| Compound | Method | Remark | Density [g cm⁻³] |
|---|---|---|---|
| a-Zr₅₉W₁₇Y₂₄ | ML-r²SCAN | a learned potential made the glass | 7.34 |
| amorphous Te46Ta25Si23Al6 oxide | ML-r2SCAN+rVV10 | a learned potential made the glass | 5.26 |
| amorphous Ag6S45Si45Se4 | ML-r2SCAN+rVV10 | a learned potential made the glass | 2.67 |
| non-crystalline 37.7P₂O₅–27.2Ta₂O₅–24.6ZnO–10.5Al₂O₃ (mol%) | ML-r2SCAN+rVV10 | a learned potential made the glass | 4.52 |
| a-Ti₃₄Co₂₇B₂₂Si₁₇ | ML-r²SCAN | a learned potential made the glass | 5.69 |
| non-crystalline 50.8ZrO₂–36.2SiO₂–13Y₂O₃ (mol%) | ML-r2SCAN+rVV10 | a learned potential made the glass | 4.46 |
| amorphous Al44W31Zr25 oxide | ML-r2SCAN+rVV10 | a learned potential made the glass | 5.00 |
| non-crystalline 69.3TiO₂–15.7Bi₂O₃–15Al₂O₃ (mol%) | ML-r2SCAN+rVV10 | a learned potential made the glass | 5.27 |
| amorphous Y63Zr37 oxide | ML-r2SCAN+rVV10 | a learned potential made the glass | 5.27 |
| non-crystalline 45.5In₂O₃–36.4Al₂O₃–18.2SnO₂ (mol%) | ML-r2SCAN+rVV10 | a learned potential made the glass | 5.56 |
| amorphous Si72Fe28 oxide | ML-r2SCAN+rVV10 | a learned potential made the glass | 2.70 |
| amorphous Ti53Pt47 oxide | ML-r2SCAN+rVV10 | a learned potential made the glass | 6.04 |
| a-Ti₈₄B₁₆ | ML-r²SCAN | a learned potential made the glass | 4.55 |
| non-crystalline Hf₀.₈₂La₀.₁Al₀.₀₈O₀.₃₃₂N₁.₀₅₂ | ML-r2SCAN+rVV10 | a learned potential made the glass | 9.35 |
| non-crystalline Ti₃₃Te₄₃Ga₂₄ | ML-r2SCAN+rVV10 | a learned potential made the glass | 5.43 |
| non-crystalline 77.6Bi₂O₃–9.3Sc₂O₃–13.1SrO (mol%) | ML-r2SCAN+rVV10 | a learned potential made the glass | 7.74 |
| non-crystalline 66TiO₂–34PbO (mol%) | ML-r2SCAN+rVV10 | a learned potential made the glass | 5.78 |
| a-Fe₈₄B₁₂C₄ | ML-r²SCAN | a learned potential made the glass | 7.42 |
| amorphous Nb55La38Zr7 oxide | ML-r2SCAN+rVV10 | a learned potential made the glass | 5.35 |
| amorphous B63Si22Al9La6 oxide | ML-r2SCAN+rVV10 | a learned potential made the glass | 2.37 |
| a-Zr₆₁Ta₃₃Ni₆ | ML-r²SCAN | a learned potential made the glass | 9.46 |
| non-crystalline 68HfO₂–22TiO₂–10SiO₂ (mol%) | ML-r2SCAN+rVV10 | a learned potential made the glass | 7.63 |
| amorphous As28Ge27Si45 | ML-r2SCAN+rVV10 | a learned potential made the glass | 4.24 |
| non-crystalline 85Al₂O₃–15Sc₂O₃ (mol%) | ML-r2SCAN+rVV10 | a learned potential made the glass | 3.26 |